Estimates for ideal, clean interfaces

| compound | functional | remark | result |
|---|---|---|---|
| rutile-type IrO2(110) deposited on NaCl-type KI(100) | ML-predicted r2SCAN+rVV10 | this method failed a lab check: work of separation | work of interfacial separation 0.8 J/m2 |
| orthorhombic ScGe(001) deposited on monoclinic Ta6S(10-1) | ML-predicted r2SCAN+rVV10 | - | work of interfacial separation 2.7 J/m2 |
| cubic Fe(110) deposited on orthorhombic Ag2GeS3(100) | ML-predicted r2SCAN+rVV10 | this method failed a lab check: work of separation | work of interfacial separation 1.9 J/m2 |
| cubic LaRh2(110) deposited on orthorhombic Ca3SiO(001) | ML-predicted r2SCAN+rVV10 | this method failed a lab check: work of separation | work of interfacial separation 1.9 J/m2 |
| P-3m1 PtS2(0001) on R-3m Bi2Te2S(0001) | ML-predicted r2SCAN+rVV10 | - | work of interfacial separation 0.3 J/m2 |
| cubic Mo3Ga(110) deposited on orthorhombic AlTaO4(010) | ML-predicted r2SCAN+rVV10 | this method failed a lab check: work of separation | work of interfacial separation 1.9 J/m2 |
| cubic TmAu(110) deposited on cementite-type Cr3C(001) | ML-predicted r2SCAN+rVV10 | - | work of interfacial separation 3.4 J/m2 |
| tetragonal AgGaSe2(110) deposited on rhombohedral RbErO2(0001) | ML-predicted r2SCAN+rVV10 | - | work of interfacial separation 0.3 J/m2 |
| TiSi2(111) [Fddd] deposited on orthorhombic Sn2S3(001) | ML-predicted r2SCAN+rVV10 | this method failed a lab check: work of separation | work of interfacial separation 0.6 J/m2 |
| Sn(100)/KTaO3(110) (cubic perovskite structure) interface | ML-predicted r2SCAN+rVV10 | this method failed a lab check: a work of adhesion's change between two substrates | work of separation (WoS) 0.6 J/m2 |
| rhombohedral TlErS2(0001) deposited on A-Nd2O3(01-11) | ML-predicted r2SCAN+rVV10 | - | work of interfacial separation 0.5 J/m2 |
| hexagonal NbN(10-10) deposited on cubic Nb3Ge(100) | ML-predicted r2SCAN+rVV10 | - | work of interfacial separation 2.7 J/m2 |
| cubic CsBr(110) deposited on orthorhombic Rh2O3(001) | ML-predicted r2SCAN+rVV10 | - | work of interfacial separation 0.9 J/m2 |
| cubic LaCd(111) deposited on NaCl-type PaAs(100) | ML-predicted r2SCAN+rVV10 | - | work of interfacial separation 1.5 J/m2 |
| Pm-3n Nb3Au(110) on Ia-3 Ho2O3(110) | ML-predicted r2SCAN+rVV10 | this method failed a lab check: work of separation | work of interfacial separation 2.6 J/m2 |
| orthorhombic K2PtS2(001) deposited on hexagonal MoTe2(0001) | ML-predicted r2SCAN+rVV10 | - | work of interfacial separation 0.3 J/m2 |